Calculated results with some random noise added

With approximate HSE06, we obtain for O on N's site next to a vacancy of N in Si2N2O (space group Cmc21) (remark: v_N(+3) can rearrange into a lower defect; v_N can rearrange into a lower defect) an association energy (Fermi level at the valence band maximum, energy cost of separating the pair) of -1.16 eV.
With approximate HSE06, we obtain for a defect pair of a F-for-O substitution and an O vacancy in HZO (space group Pc) (alloy with ordered site occupancy) an association energy (F_O[-1] + V_O[-2] → (F_O-V_O)[-3], energy cost of separating the pair) of 0.74 eV.
With approximate HSE06, we obtain for a defect pair of a Zn vacancy and a H interstitial in IGZO (space group P2/m) (alloy with ordered site occupancy) (remark: the host may rearrange around v_Zn–H_i(+1); the host may rearrange around v_Zn(0)) an association energy (V_Zn[0] + H_i[+1] → (V_Zn-H_i)[+1], energy cost of separating the pair) of 1.65 eV.
With approximate HSE06, we obtain for a defect pair of a Be-for-B substitution and a Be-for-B substitution in c-boron arsenide an association energy (neutral pair from neutral constituents, energy cost of separating the pair) of 0.48 eV.
With approximate HSE06, we obtain for a defect pair of a La-for-Hf substitution and a Ta-for-Hf substitution in monoclinic hafnia an association energy (La_Hf[0] + Ta_Hf[+1] → (La_Hf-Ta_Hf)[+1], energy cost of separating the pair) of -0.09 eV.
With approximate HSE06, we obtain for a defect pair of a C-for-N substitution and a Li-for-Ga substitution in wurtzite gallium nitride (space group P63mc) (remark: C_N–Li_Ga can rearrange into a lower defect) an association energy (neutral pair from neutral constituents, energy cost of separating the pair) of 1.67 eV.
Calculations on a defect pair of a Zn-for-Al substitution and an O vacancy in alpha-aluminum oxide (space group R-3c) with approximate HSE06 yield an association energy (Fermi level at the conduction band minimum, energy cost of separating the pair) of 0.55 eV.
Calculations on a defect pair of B on a lattice site and a F interstitial in diamond cubic silicon with approximate HSE06 yield an association energy (B_Si[-1] + F_i[+1] → (B_Si-F_i)[0], energy cost of separating the pair) of 0.66 eV.
Calculations on a defect pair of a Ca-for-Al substitution and a H interstitial in wurtzite aluminum nitride with approximate HSE06 yield an association energy (Fermi level at the conduction band minimum, energy cost of separating the pair) of -0.26 eV.
Calculations on a defect pair of an Al-for-B substitution and a C-for-B substitution in h-boron nitride (space group P63/mmc) with approximate HSE06 yield an association energy (Al_B[0] + C_B[0] → (Al_B-C_B)[0], energy cost of separating the pair) of 0.04 eV.
Calculations on Al on Y's site next to Hf on Y's site in cubic Y2O3 (space group Ia-3) with approximate HSE06 yield an association energy (neutral pair from neutral constituents, energy cost of separating the pair) of 0.62 eV.
With approximate HSE06, we obtain for Ge on Si's site next to Sn on Si's site in α-quartz SiO2 (space group P3221) an association energy (Fermi level in the middle of the gap, energy cost of separating the pair) of 0.17 eV.
Calculations on a defect pair of a Nb-for-Ti substitution and an O vacancy in anatase (titanium dioxide) with approximate HSE06 yield an association energy (Nb_Ti[+1] + V_O[+2] → (Nb_Ti-V_O)[+3], energy cost of separating the pair) of -0.33 eV.
With approximate HSE06, we obtain for Hf on In's site next to Zr on In's site in bixbyite In2O3 (space group Ia-3) an association energy (Fermi level in the middle of the gap, energy cost of separating the pair) of -0.51 eV.
With approximate HSE06, we obtain for a defect pair of an Al-for-Ga substitution and a C-for-O substitution in β-gallium(III) oxide (remark: Al_Ga–C_O(+4) has rearranged away from the named sites) an association energy (Al_Ga[0] + C_O[+4] → (Al_Ga-C_O)[+4], energy cost of separating the pair) of -0.47 eV.
Calculations on a defect pair of an As-for-Si substitution and a C vacancy in 4H-silicon carbide (space group P63mc) with approximate HSE06 yield an association energy (As_Si[+1] + V_C[0] → (As_Si-V_C)[+1], energy cost of separating the pair) of 1.81 eV.